Estimates for ideal, clean interfaces

Compound & Method & Remark & Work of separation [J/m²] \\
\hline
TiSe(10-10) on an Ag$_2$F(01-11) substrate & ML-predicted r²SCAN+rVV10 & - & 1.5 \\
In(101) on a SeO$_2$(100) substrate & ML-predicted r²SCAN+rVV10 & this method failed a lab check: work of separation & 0.52 \\
ThGe(100) on a Ru$_4$Si$_3$(001) substrate & ML-predicted r²SCAN+rVV10 & - & 2.78 \\
R-3c LaCuO3(11-20) on Fm-3m ZrB12(100) & ML-predicted r²SCAN+rVV10 & - & 3.75 \\
Na$_2$PtO$_2$(011) on an InN(0001)A substrate & ML-predicted r²SCAN+rVV10 & - & 1.31 \\
P-6m2 WN(0001) on P63/mmc ZrNi3(0001) & ML-predicted r²SCAN+rVV10 & - & 5.22 \\
Cmcm ZrSi2(010) on F-43m NbRuSb(110) & ML-predicted r²SCAN+rVV10 & this method failed a lab check: work of separation & 3.27 \\
SrSnO$_3$(001) on a PdS$_2$(001) substrate & ML-predicted r²SCAN+rVV10 & - & 0.41 \\
Ru(0001) on a SrTiO$_3$(100) substrate & ML-predicted r²SCAN+rVV10 & this method failed a lab check: work of separation & 1.85 \\
Fd-3m Bi2Ir2O7(100) on Pm-3m TlCl(100) & ML-predicted r²SCAN+rVV10 & this method failed a lab check: work of separation & 0.73 \\
Sr(001) on top of BaF$_2$(111) & ML-predicted r²SCAN+rVV10 & this method failed a lab check: a work of adhesion's change between two substrates & 0.5 \\
IrGe(011) on a CaMg$_2$As$_2$(0001) substrate & ML-predicted r²SCAN+rVV10 & this method failed a lab check: work of separation & 1.56 \\
LaPt$_2$(110) on a Ti$_2$GaN(0001) substrate & ML-predicted r²SCAN+rVV10 & - & 4.05 \\
TmAu(110) on an YGa$_2$(0001) substrate & ML-predicted r²SCAN+rVV10 & - & 2.36 \\
Fm-3m NaF(100) on Pnma ThSe2(001) & ML-predicted r²SCAN+rVV10 & - & 0.66 \\
BaMg$_2$Sb$_2$(10-11) on a ZnSb$_2$O$_6$(100) substrate & ML-predicted r²SCAN+rVV10 & - & 1.09 \\
TmTl(111) on a SrF$_2$(111) substrate & ML-predicted r²SCAN+rVV10 & this method failed a lab check: work of separation & 0.78 \\
TmMg(100) on a Ni$_3$Sn$_4$(20-1) substrate & ML-predicted r²SCAN+rVV10 & - & 3.1 \\
LaGa$_2$(0001) on a MgTiO$_3$(0001) substrate & ML-predicted r²SCAN+rVV10 & this method failed a lab check: work of separation & 2.02 \\
Ni$_3$Sn$_4$(001) on an YPt$_3$(110) substrate & ML-predicted r²SCAN+rVV10 & - & 3.34 \\
YPt$_3$(110) on a Bi$_2$O$_2$Se(103) substrate & ML-predicted r²SCAN+rVV10 & this method failed a lab check: work of separation & 1.9 \\
Fm-3m Ag(111) on Ibam Ba2ZnBi2(011) & ML-predicted r²SCAN+rVV10 & this method failed a lab check: work of separation & 1.19 \\
Cmce CoGe2(110) on Fm-3m Ag(100) & ML-predicted r²SCAN+rVV10 & - & 2.13 \\
Zr(0001) on Re-ended ReB2(0001) (rhenium diboride structure) & ML-predicted r²SCAN+rVV10 & this method has passed no lab check, and failed one on pairs that react & 4.84 \\
Fm-3m SrS(100) on P42/mnm SnO2(100) & ML-predicted r²SCAN+rVV10 & - & 0.61 \\
NaF(100) on a NaRhO$_2$(10-14) substrate & ML-predicted r²SCAN+rVV10 & - & 1.27 \\
Th(111) on a TaAs(101) substrate & ML-predicted r²SCAN+rVV10 & - & 3.03 \\
SrPd$_5$(10-10) on a ThCu$_2$P$_2$(0001) substrate & ML-predicted r²SCAN+rVV10 & this method failed a lab check: work of separation & 2.48 \\
LiI(110) on a Cu$_2$CdGeTe$_4$(001) substrate & ML-predicted r²SCAN+rVV10 & - & 0.35 \\
V$_3$Sb(110) on a CsBr(110) substrate & ML-predicted r²SCAN+rVV10 & this method failed a lab check: work of separation & 0.74 \\
I4/mcm Fe2B(101) on Pnma NiSi(001) & ML-predicted r²SCAN+rVV10 & - & 4.05 \\
Fm-3m TiN(100) on Fm-3m ScSb(100) & ML-predicted r²SCAN+rVV10 & - & 1.09 \\